Machine-learning estimates, not calculations

ML-predicted r2SCAN predicts that substitutional S on the Ir sublattice diffusing with a Ir vacancy in Ir (fcc) has an energy barrier for diffusion (excluding formation) of 1.64 eV. surrogate r2SCAN predicts that silicon migration by the interstitial mechanism in Al2O3 (space group C2/m) (θ-phase, charge +2) has a hopping barrier for long-range diffusion of 0.86 eV. surrogate HSE06 gives Cu atom at an interstitial site in charge state 0 in YF3 (space group Pnma) (orthorhombic) a migration energy of 0.69 eV. ML-HSE06 gives Lu(i) [+3] in La2O3 (hexagonal) a migration barrier of 1.49 eV. ML-r2SCAN predicts that the -2 state of C_O + V_O complex in Ga2O3 (space group C2/m) (β-phase) has a hopping barrier for long-range diffusion of 3.58 eV. surrogate r2SCAN gives Hf interstitial carrying total charge +2 in YOF (rhombohedral) an energy barrier for diffusion (excluding formation) of 1.87 eV. ML-predicted HSE06 predicts that interstitially diffusing Ca carrying total charge +2 in crystalline InGaZnO4, with Ga and Zn ordered in rows has a migration energy of 1.04 eV. estimated r2SCAN gives interstitial Ru atoms carrying total charge +1 in GaN (space group P63mc) (wurtzite) a migration barrier of 1.22 eV. estimated r2SCAN gives Fe on the Ti site paired with a Ti vacancy in the -3 charge state in anatase TiO2 a migration barrier of 2.19 eV. ML-estimated r2SCAN gives Fe in interstitial configuration in charge state +2 in Cu2O (cuprite) an activation energy for migration of 0.64 eV. ML-r2SCAN predicts that the -2 state of S_O with a neighbouring V_O in HfO2 (monoclinic) has a hopping barrier for long-range diffusion of 3.51 eV. ML-estimated r2SCAN predicts that Pd migration by the interstitial mechanism in ZrSiO4 (space group I41/amd) (zircon-type, charge +2) has an activation energy for migration of 0.78 eV. ML-predicted r2SCAN gives vacancy-mediated In_Zr (V_Zr partner) [-5] in tetragonal ZrO2 a migration barrier of 2.7 eV. surrogate r2SCAN predicts that Au in interstitial configuration in charge state +1 in Ge (diamond-cubic) has a hopping barrier for long-range diffusion of 0.18 eV. ML-predicted HSE06 predicts that W on the C site paired with a C vacancy in charge state -1 in SiC (space group F-43m) (3C) has a migration energy of 4.38 eV. ML-estimated r2SCAN predicts that La_Si with a neighbouring V_Si in TiSi2 (space group Fddd) (C54) has a migration barrier of 2.1 eV. ML-estimated HSE06 gives diffusing Pd interstitials, q = 0 in AlAs (zinc-blende) a migration enthalpy of 0.43 eV. ML-predicted r2SCAN predicts that the 0 state of mobile interstitial Zr in ZnTe (zinc-blende) has an activation energy for migration of 1.41 eV. ML-estimated r2SCAN predicts that H interstitial with charge +1 in In2O3 (bixbyite) has a migration barrier of 0.87 eV. surrogate r2SCAN gives the 0 state of interstitial Zr in WS2 (bulk 2H) a hopping barrier for long-range diffusion of 1.46 eV. ML-estimated HSE06 predicts that migration of interstitial As in Sc2O3 (space group Ia-3) (bixbyite, charge -1) has a migration enthalpy of 1.18 eV. ML-predicted r2SCAN gives Ta(Si) diffusing via V(Si) in fluorite-type CoSi2 a migration barrier of 2.23 eV. ML-estimated r2SCAN gives Re_int in the +2 charge state in SnO2 (rutile) a hopping barrier for long-range diffusion of 1.47 eV. ML-predicted HSE06 predicts that Be on Cd moving with a neighbouring V_Cd [-2] in CdTe (space group F-43m) (zinc-blende) has a migration enthalpy of 1.61 eV.